According to ML-r2SCAN+rVV10, P63/mmc Re(0001) on Fmmm Cs2P3(111), fit 2 (remark: this method failed a lab check) has a work of separation of 1.43 J/m².
According to ML-r2SCAN+rVV10, InGaP2 (112) (P-4m2) [zincblende (110)] with a NbTe2 (20-1) (C2/m) overlayer (remark: this method failed a lab check) has a work of separation of 0.30 J/m².
According to ML-r2SCAN+rVV10, Cu (100) (Fm-3m) with a Mg (0001) (P63/mmc) overlayer (remark: this method failed a lab check) has a work of separation of 2.37 J/m².
At the ML-r2SCAN+rVV10 level, NiGe (001) (Pnma) with an Al (111) (Fm-3m) overlayer (remark: this method failed a lab check) shows a work of separation of 2.19 J/m².
According to ML-r2SCAN+rVV10, ZnF2 (101) (P42/mnm) with a Na (110) (Im-3m) overlayer (remark: this method failed a lab check) has a work of separation of 0.98 J/m².
According to ML-r2SCAN+rVV10, P-4m2 InGaP2(100) [zincblende (110)] on I41/amd TiO2(112) (remark: this method failed a lab check) has a work of separation of 0.57 J/m².
At the ML-r2SCAN+rVV10 level, Fm-3m ThN(100) on Pnma SrSnO3(001) (remark: this method failed a lab check) shows a work of separation of 3.32 J/m².
According to ML-r2SCAN+rVV10, Cu (100) (Fm-3m) with a BaO (100) (Fm-3m) overlayer (remark: this method failed a lab check) has a work of separation of 1.00 J/m².
At the ML-r2SCAN+rVV10 level, HoS (100) (Fm-3m) with a RbN3 (100) (I4/mcm) overlayer (remark: this method failed a lab check) shows a work of separation of 0.62 J/m².
At the ML-r2SCAN+rVV10 level, Si3N4 (10-10) (P63/m) with a GaSb (110) (F-43m) overlayer (remark: this method failed a lab check) shows a work of separation of 1.43 J/m².
At the ML-r2SCAN+rVV10 level, R-3m LiPb(10-11) on P63/mmc Ta2AlC(0001) (remark: this method failed a lab check) shows a work of separation of 2.53 J/m².
At the ML-r2SCAN+rVV10 level, InSe (0001) (P63/mmc) with a MgB2 (10-10) (P6/mmm) overlayer (remark: this method failed a lab check) shows a work of separation of 0.68 J/m².
According to ML-r2SCAN+rVV10, Ni3Sn4 (001) (C2/m) with a Ca (110) (Fm-3m) overlayer (remark: this method failed a lab check) has a work of separation of 2.04 J/m².
According to ML-r2SCAN+rVV10, AlInP2 (100) (P-4m2) [zincblende (110)] with a NdS (100) (Fm-3m) overlayer (remark: this method failed a lab check) has a work of separation of 1.16 J/m².
At the ML-r2SCAN+rVV10 level, NbB (010) (Cmcm) with a ScSb (100) (Fm-3m) overlayer, fit 4 (remark: this method failed a lab check) shows a work of separation of 2.73 J/m².
According to ML-r2SCAN+rVV10, Fm-3m Al(110) on Pnma GdGaO3(100) (remark: this method failed a lab check) has a work of separation of 1.75 J/m².
According to ML-r2SCAN+rVV10, MoS2 (0001) (R3m) with a Sr2Nb5O9 (001) (P4/mmm) overlayer (remark: this method failed a lab check) has a work of separation of 0.99 J/m².
At the ML-r2SCAN+rVV10 level, SiO2 (01-11) (P3221) with a TaS2 (0001) (P63/mmc) overlayer (remark: this method failed a lab check) shows a work of separation of 0.37 J/m².
At the ML-r2SCAN+rVV10 level, Lu2O3 (110) (Ia-3) with a GeTe (100) (Fm-3m) overlayer (remark: this method failed a lab check) shows a work of separation of 0.85 J/m².
According to ML-r2SCAN+rVV10, Ia-3 In2O3(100) on Fm-3m GeTe(100) (remark: this method failed a lab check) has a work of separation of 1.35 J/m².
At the ML-r2SCAN+rVV10 level, Rh (111) (Fm-3m) with a ScSi (111) (Cmcm) overlayer, fit 2 (remark: this method failed a lab check) shows a work of separation of 4.48 J/m².
At the ML-r2SCAN+rVV10 level, YCu5 (0001) (P6/mmm) with a SrAg5 (0001) (P6/mmm) overlayer (remark: this method failed a lab check) shows a work of separation of 2.54 J/m².
According to ML-r2SCAN+rVV10, Al4C3 (0001) (R-3m) with a BaSnO3 (100) (Pm-3m) overlayer (remark: this method failed a lab check) has a work of separation of 2.13 J/m².
According to ML-r2SCAN+rVV10, Pd (111) (Fm-3m) with a ZnTe (100) (F-43m) overlayer (remark: this method failed a lab check) has a work of separation of 2.28 J/m².